Estimated by a model fitted to DFT

| formula | symmetry | case | functional | result |
|---|---|---|---|---|
| bixbyite In2O3 | - | nearest-neighbor pair of La substituting for In and K substituting for In | ML-predicted HSE06 | binding energy (positive if they attract) (Fermi level at the host's own trapped hole's level) 0.08 eV |
| monoclinic HfO2 | P21/c | Sn_Hf-H_i complex | ML-predicted HSE06 | fixed-charge binding energy for Sn_Hf(0) + H_i(-1) → Sn_Hf–H_i(-1) 0.41 eV |
| rutile (TiO2) | - | Al on Ti's site next to B on Ti's site | ML-predicted HSE06 | complex binding energy, Al_Ti(-1) + B_Ti(-1) → Al_Ti–B_Ti(-2) 0.07 eV |
| β-Si3N4 | - | interstitial Mn and the H interstitial side by side | estimated HSE06 | association energy for H_i(-1) + Mn_i(+1) → H_i–Mn_i(0) 2.01 eV |
| 3C-SiC | - | Pd on the C sublattice with one Fe atom in an interstitial position as its nearest neighbour | ML-estimated HSE06 | energy gain upon Pd_C(-1) + Fe_i(+1) → Pd_C–Fe_i(0) 1.85 eV |
| θ-Al2O3 | - | substitutional La on the Al sublattice beside F replacing an O atom | ML-HSE06 | binding energy (positive if they attract) (F_O(-1) + La_Al(0) → F_O–La_Al(-1)) 1.47 eV |
| diamond cubic Si | Fd-3m | complex of a Hf atom occupying a Si site and a Ni atom at an interstitial site | ML-estimated HSE06 | binding energy of the pair in charge state +1 0.34 eV |
| monoclinic ZrO2 | - | Sn on the Zr site next to an extra, interstitial F atom | surrogate HSE06 | binding energy of the -3 complex 0.04 eV |
| HfZrO4 | Pc | complex of a Sc atom occupying a Hf site and a Sc_Zr substitution, an ordered alloy | estimated HSE06 | fixed-charge binding energy (q = +1) 0.89 eV |
| rutile SnO2 | P42/mnm | complex of substitutional boron on the tin sublattice and a lithium atom at an interstitial site | estimated HSE06 | binding energy of the complex formed via B_Sn(+1) + Li_i(+1) → B_Sn–Li_i(+2) 0.48 eV |
| tetragonal SrTiO3 | I4/mcm | Ca on Ti's site next to Ni on Ti's site | ML-estimated HSE06 | binding energy (positive if they attract) (Ca_Ti(-2) + Ni_Ti(-1) → Ca_Ti–Ni_Ti(-3)) -0.03 eV |
| cubic Y2O3 | Ia-3 | Sn_Y-V_O pair | ML-HSE06 | binding energy of the complex formed via Sn_Y(-1) + v_O(+1) → Sn_Y–v_O(0) 1.23 eV |
| zinc-blende InP | F-43m | complex of boron replacing an indium atom and an extra, interstitial nitrogen atom | ML-estimated HSE06 | energy released by the reaction B_In(0) + N_i(-1) → B_In–N_i(-1) 0.69 eV |
| diamond | - | Be_i-F_i complex | estimated HSE06 | binding energy of the pair in charge state 0 1.92 eV |
| CuAu-type InGaAs2 | - | interstitial Cr as a nearest neighbour of Se substituting for As, an ordered alloy | ML-predicted HSE06 | energy lowering upon pairing, Se_As(+1) + Cr_i(+1) + 2 e⁻ → Se_As–Cr_i(0) -0.09 eV |
| zinc-blende GaAs | F-43m | Zr on Ga's site next to interstitial H | estimated HSE06 | stabilization energy of the pair in Zr_Ga(+1) + H_i(+1) → Zr_Ga–H_i(+2) -0.18 eV |
| Ge-I | - | Sn on Ge's site next to Zn on Ge's site | surrogate HSE06 | binding energy (positive if they attract) (Fermi level at the valence band's top) 0.1 eV |
| bulk 2H-WS2 | - | Cd_W-Hf_W complex | ML-predicted HSE06 | binding energy of the neutral pair 0.65 eV |
| bixbyite Sc2O3 | - | Ca on Sc's site next to interstitial Mn | ML-HSE06 | fixed-charge binding energy for Ca_Sc(-1) + Mn_i(+4) → Ca_Sc–Mn_i(+3) 1.41 eV |
| 2H-MoS2 | P63/mmc | nearest-neighbour configuration of substitutional C on the S site and the Si_Mo substitutional defect | ML-estimated HSE06 | binding energy (positive if they attract) (between neutral defects) 0.81 eV |
| β-Ga2O3 | - | rhenium in place of one gallium atom paired with a potassium interstitial | ML-HSE06 | pair binding energy for a Fermi level at the host's own trapped hole's level -1.85 eV |
| wurtzite ZnO | - | lutetium substituting for zinc paired with tin replacing a zinc atom | estimated HSE06 | complex binding energy for total charge +1 0.04 eV |
| α-quartz GeO2 | - | single F atom replacing O with the Mn-on-Ge substitution as its nearest neighbour | ML-HSE06 | binding energy (positive if they attract) (Fermi level at mid-gap) 0.61 eV |
| zinc-blende CdTe | - | nearest-neighbor pair of I on the Te site and F replacing a Te atom | ML-predicted HSE06 | binding energy for E_F pinned at the conduction band's bottom 0.62 eV |
| zinc-blende GaP | F-43m | complex of Be at a Ga site and Ti substituting for Ga | surrogate HSE06 | binding energy associated with Be_Ga(-1) + Ti_Ga(+1) → Be_Ga–Ti_Ga(0) 0.38 eV |
| rock-salt MgO | - | one S atom in place of a host O atom with the B_Mg substitutional defect as its nearest neighbour | ML-estimated HSE06 | neutral complex dissociation energy 1.5 eV |
| wurtzite GaN | P63mc | C on N's site next to Ta on Ga's site | ML-estimated HSE06 | energy gain upon C_N(-1) + Ta_Ga(+1) → C_N–Ta_Ga(0) 0.79 eV |
| ceria (CeO2) | Fm-3m | single Al atom replacing Ce directly beside substitutional Cu on the Ce site | surrogate HSE06 | energy gain upon Al_Ce(0) + Cu_Ce(0) → Al_Ce–Cu_Ce(0) 1.27 eV |
| 2H-WSe2 | - | one N atom in an interstitial position immediately neighbouring Sc substituting for W | surrogate HSE06 | binding energy with the Fermi level at the conduction band's bottom 0.17 eV |
| wurtzite AlN | - | first-neighbour pair formed by interstitial Fe and an interstitial N atom | surrogate HSE06 | binding energy (positive if they attract) (Fe_i(+1) + N_i(0) → Fe_i–N_i(+1)) 1.49 eV |